{"compound": "AgHgInSe3", "space_group": "Cm", "method": "ML-r²SCAN", "average lattice thermal conductivity κL at 300 K without isotope scattering (Boltzmann transport equation, r2SCAN) [W/(m K)]": 0.50}
{"compound": "monoclinic FrKBiSbS4", "space_group": "P21/c, No. 14", "method": "ML-r²SCAN", "ε_elec from r2SCAN": 5.52}
{"compound": "hexagonal Cr2AlC (0001)/rhombohedral Bi2Se3 (0001) interface", "method": "ML-r2SCAN+rVV10", "remark": "this method failed a lab check", "work of separation [J/m^2]": 2.59}
{"compound": "monoclinic LuFe6Sn8Pd5", "space_group": "C2, No. 5", "method": "ML-HSE06", "predicted bandgap energy [eV]": 0.00}
{"compound": "rhombohedral Ca6RuTa4O18", "space_group": "R-3m, No. 166", "system": "antisite Ta on the Ru sublattice", "method": "ML-DD-RSH-CAM", "remark": "further charges may be stable", "acceptor ionization energy (1−/0) [eV]": 3.63}
{"compound": "Mo31SiS64", "space_group": "P-6m2", "method": "ML-r2SCAN+rVV10", "remark": "without LO-TO splitting", "top zone-centre optical mode [cm⁻¹]": 489}
{"compound": "In (101)/K-ended KMgF3 (001)", "method": "ML-r2SCAN+rVV10 with HSE06 band edges", "n-type Schottky barrier height [eV]": 4.47}
{"compound": "amorphous Sb62Y21Al17 oxynitride with 33% N", "method": "an ML model of a learned potential", "density [g/cm³]": 5.03}
{"compound": "tetragonal ZrAl14Ni7Se43", "space_group": "I4mm, No. 107", "method": "ML-r2SCAN+D4", "elastic shear modulus [GPa]": 18.7}
{"compound": "rhombohedral NaMgIrH6", "space_group": "R-3m, No. 166", "system": "T = 300 K", "method": "ML-r²SCAN", "κ_lat without phonon-isotope scattering [W/(m K)]": 5.8}
{"compound": "Ti (0001)/monolayer GeSe", "method": "ML-r2SCAN+rVV10", "work of adhesion W_adh for rigid separation [J/m^2]": 5.00}
{"compound": "Zr (0001)/Sb2O3 (100)", "method": "ML-r2SCAN+rVV10 with HSE06 band edges", "n-type Schottky barrier height [eV]": 0.98}